At the ML-r²SCAN shifted to the HSE06 gap level, CaLuAl3O7 in Cmm2 shows an optical constant n at 589 nm of 1.7. According to ML-r²SCAN+rVV10 shifted to the HSE06 gap, Ca2ZnP2 in P21/c has an optical constant n at 589 nm of 3.3. According to ML-r²SCAN+rVV10 shifted to the HSE06 gap, SiTe2 in Fdd2 has an optical constant n at 589 nm of 3.2. At the ML-r²SCAN+rVV10 shifted to the HSE06 gap level, TiCaRb2Se4 in P2/m shows an optical constant n at 589 nm of 2.8. According to ML-r²SCAN shifted to the HSE06 gap, VTa9O25 in I-4 has an optical constant n at 589 nm of 2.2. According to ML-r²SCAN shifted to the HSE06 gap, NaUO2(BO3) in P21/c has an optical constant n at 589 nm of 1.9. At the ML-r²SCAN shifted to the HSE06 gap level, Be7Ti4SiO17 in P-3 shows an optical constant n at 589 nm of 2.1. At the ML-r²SCAN shifted to the HSE06 gap level, Sr2Cu(HRuO3)2(RuO3)2 in P-1 shows an optical constant n at 589 nm of 3.0. According to ML-r²SCAN shifted to the HSE06 gap, AlLaO3 in Pnma has an optical constant n at 589 nm of 2.0. At the ML-r²SCAN shifted to the HSE06 gap level, LaSiBO5 in P31 shows an optical constant n at 589 nm of 1.8. At the ML-r²SCAN shifted to the HSE06 gap level, Mg2BaTeSe6 in P1 shows an optical constant n at 589 nm of 3.3. According to ML-r²SCAN+U shifted to the HSE06 gap, CrP3S11 in C2/c has an optical constant n at 589 nm of 2.5. At the ML-r²SCAN shifted to the HSE06 gap level, Al7LaGe3C3 in P-4 shows an optical constant n at 589 nm of 4.5. According to ML-r²SCAN shifted to the HSE06 gap, Ta8Ca4Li2O25 in P21 has an optical constant n at 589 nm of 2.1. According to ML-r²SCAN shifted to the HSE06 gap, CsYN4H8 in C2/c has an optical constant n at 589 nm of 1.7. At the ML model of an independent-particle absorption spectrum (r²SCAN+rVV10, shifted to HSE06's gap) level, KTeSe3 in P21/c shows an optical constant n at 589 nm of 3.8. At the ML-r²SCAN shifted to the HSE06 gap level, Rh2MgO4 in Fd-3m shows an optical constant n at 589 nm of 2.4. According to ML-r²SCAN+rVV10 shifted to the HSE06 gap, ScCuCsBr6 in P1 has an optical constant n at 589 nm of 2.1. According to ML-r²SCAN+rVV10 shifted to the HSE06 gap, Ba2GeI6 in P-62m has an optical constant n at 589 nm of 2.5. At the ML-r²SCAN+U shifted to the HSE06 gap level, FeP4O11 in P-1 shows an optical constant n at 589 nm of 1.6. According to ML-r²SCAN shifted to the HSE06 gap, Cd3Ga2Te6 in C2 has an optical constant n at 589 nm of 3.3. According to ML-r²SCAN shifted to the HSE06 gap, RbNa2CaMg2F9 in P-1 has an optical constant n at 589 nm of 1.4. According to ML-r²SCAN shifted to the HSE06 gap, Ag3Sn2Ge3As6 in I-43m has an optical constant n at 589 nm of 4.4. At the ML-r²SCAN+U+rVV10 shifted to the HSE06 gap level, Rb6K3Br14 in P1 shows an optical constant n at 589 nm of 1.8. According to ML-r²SCAN+rVV10 shifted to the HSE06 gap, In2TeSe2 in I41md has an optical constant n at 589 nm of 2.8. According to ML-r²SCAN shifted to the HSE06 gap+SOC, ordered Sr0.5Ca0.5S in P4/mmm has an optical constant n at 589 nm of 2.2. At the ML-r²SCAN+rVV10 shifted to the HSE06 gap level, Hg3Ga3MgS7 in P-1 shows an optical constant n at 589 nm of 2.8. According to ML-r²SCAN shifted to the HSE06 gap, ReMoRb3O8 in R3m has an optical constant n at 589 nm of 1.8. According to ML-r²SCAN+U shifted to the HSE06 gap, Cu6GaIn2Y3O12 in P63/mcm has an optical constant n at 589 nm of 2.2. At the ML-r²SCAN+rVV10 shifted to the HSE06 gap level, MoV2O8 in P-3m1 shows an optical constant n at 589 nm of 2.8. At the ML-r²SCAN+rVV10 shifted to the HSE06 gap level, Sn2AgYSe4 in P2/m shows an optical constant n at 589 nm of 4.6. At the ML-r²SCAN+rVV10 shifted to the HSE06 gap level, Sr2SiSe4 in Ama2 shows an optical constant n at 589 nm of 2.4.